{"compound": "hexagonal Ba-Al-Sn compound BaAlSn", "space_group": "P63/mmc", "method": "ML-DFT-r2SCAN", "elastic modulus c44 [GPa]": 30.6}
{"compound": "triclinic FeNa5Y2K4O14", "space_group": "P-1", "method": "ML-r²SCAN+U", "elastic modulus c44 [GPa]": 30.4}
{"compound": "orthorhombic Y2GeSi2", "space_group": "Cmcm", "method": "ML-DFT-r2SCAN", "elastic modulus c44 [GPa]": 52.6}
{"compound": "tetragonal Rh-Zn-Al compound Rh4ZnAl5", "space_group": "P4/mmm", "method": "ML-DFT-r2SCAN", "elastic modulus c44 [GPa]": 108.3}
{"compound": "orthorhombic Tm-Hf-Au compound Tm2HfAu", "space_group": "Pnma", "method": "ML-DFT-r2SCAN", "elastic modulus c44 [GPa]": 39.0}
{"compound": "monoclinic tin manganese oxide (SnMn2O6)", "space_group": "C2/m", "method": "ML-DFT-r2SCAN", "elastic modulus c44 [GPa]": 111.9}
{"compound": "hexagonal gadolinium tin carbide (Gd2SnC)", "space_group": "P63/mmc", "method": "ML-DFT-r2SCAN", "elastic modulus c44 [GPa]": 46.8}
{"compound": "monoclinic calcium titanium tin oxide (Ca6Ti2SnO12)", "space_group": "C2/m", "method": "ML-DFT-r2SCAN", "elastic modulus c44 [GPa]": 83.1}
{"compound": "triclinic thallium manganese fluoride (Tl2MnF4)", "space_group": "P-1", "method": "ML-r²SCAN+U", "elastic modulus c44 [GPa]": 11.0}
{"compound": "cubic Mn10Si2Os3Ru9", "space_group": "Pn-3", "method": "ML-DFT-r2SCAN", "elastic modulus c44 [GPa]": 129.6}
{"compound": "rhombohedral Pr-Au-Nb compound PrAu3Nb7", "space_group": "R-3c", "method": "ML-DFT-r2SCAN", "elastic modulus c44 [GPa]": 51.7}
{"compound": "orthorhombic CdLi2GeS4", "space_group": "Pna21", "method": "ML-DFT-r2SCAN", "elastic modulus c44 [GPa]": 16.9}
{"compound": "orthorhombic Rh-Cr compound Rh2Cr", "space_group": "Pnma", "method": "ML-DFT-r2SCAN", "elastic modulus c44 [GPa]": 113.5}
{"compound": "SrPdPt2O6", "space_group": "Cmmm", "method": "ML-DFT-r2SCAN", "elastic modulus c44 [GPa]": 30.6}
{"compound": "rhombohedral BaTa2O11As2", "space_group": "R-3m", "method": "ML-DFT-r2SCAN", "elastic modulus c44 [GPa]": 46.8}
{"compound": "tetragonal Nb-Al compound Nb3Al8", "space_group": "I4/mmm", "method": "ML-DFT-r2SCAN", "elastic modulus c44 [GPa]": 104.1}
{"compound": "AgBe2AlSe4", "space_group": "I-42m", "method": "ML-r²SCAN+rVV10 and r²SCAN", "elastic modulus c44 [GPa]": 39.0}
{"compound": "tetragonal MoLaAsO", "space_group": "P4/nmm", "method": "ML-DFT-r2SCAN", "elastic modulus c44 [GPa]": 43.3}
{"compound": "tetragonal Pt-Zn-Al compound Pt4ZnAl3", "space_group": "P4/mmm", "method": "ML-DFT-r2SCAN", "elastic modulus c44 [GPa]": 88.7}
{"compound": "orthorhombic Ti-Ta-Nb compound TiTa6Nb5", "space_group": "I212121", "method": "ML-DFT-r2SCAN", "elastic modulus c44 [GPa]": 41.4}
{"compound": "Au4Mo3Ag", "space_group": "Pmmm", "method": "ML-DFT-r2SCAN", "elastic modulus c44 [GPa]": 61.9}
{"compound": "FeRhTiO6", "space_group": "P42nm", "method": "ML-r²SCAN+U", "elastic modulus c44 [GPa]": 98.6}
{"compound": "cubic Na4OC3", "space_group": "Pm-3m", "method": "ML-DFT-r2SCAN", "elastic modulus c44 [GPa]": 19.1}
{"compound": "monoclinic C14H15N3OS", "space_group": "P21", "method": "ML-r²SCAN+rVV10", "elastic modulus c44 [GPa]": 5.0}